Estimates for ideal, clean interfaces

With ML-r²SCAN+rVV10, we obtain for ZrSi2-type hafnium digermanide (010) on top of trigonal Ti6O(0001) a work of separation of 4.6 J m⁻².
Calculations on monoclinic niobium ditelluride (20-1) on top of cubic yttrium dihydride (111) with ML-r²SCAN+rVV10 yield a work of separation of 1.5 J m⁻².
With ML-r²SCAN+rVV10, we obtain for tetragonal dizirconium silicide (211) on top of tetragonal zirconium dihydride (101) a work of separation of 2.5 J m⁻².
With ML-r²SCAN+rVV10, we obtain for hexagonal ruthenium(0001) on top of hexagonal cadmium(0001) a work of separation of 2.6 J m⁻².
With ML-r²SCAN+rVV10, we obtain for hexagonal Ti2AlC(0001) on top of orthorhombic IrGe(011) a work of separation of 4.4 J m⁻².
Calculations on foordite tin niobate (001) on top of silica(101) [P41212] with ML-r²SCAN+rVV10 yield a work of separation of 2.3 J m⁻².
Calculations on the aluminum(001)–zirconia(210) (polar orthorhombic hafnia type) interface with ML-r²SCAN+rVV10 (remark: this method failed a lab check: a work of adhesion's change between two substrates) yield a work of separation of 1.2 J m⁻².
Calculations on WC-type molybdenum phosphide (10-11) on top of cubic ErNiSb(110) with ML-r²SCAN+rVV10 (remark: this method failed a lab check: work of separation) yield a work of separation of 2.8 J m⁻².
With ML-r²SCAN+rVV10, we obtain for Fm-3m HfN(100) on I4/mmm Rb2HgO2(001) (remark: this method failed a lab check: work of separation) a work of separation of 1 J m⁻².
Calculations on the Pt3Sn(111)–scheelite-type lead tungstate (001) interface with ML-r²SCAN+rVV10 (remark: this method failed a lab check: a work of adhesion's change between two substrates) yield a work of separation of 0.7 J m⁻².
With ML-r²SCAN+rVV10, we obtain for Im-3m Cs(110) on P63/mmc LiO(11-20) (remark: this method failed a lab check: work of separation) a work of separation of 0.7 J m⁻².
Calculations on monoclinic cobalt monogermanide (001) on top of monoclinic Pd7Se2(001) with ML-r²SCAN+rVV10 yield a work of separation of 3.5 J m⁻².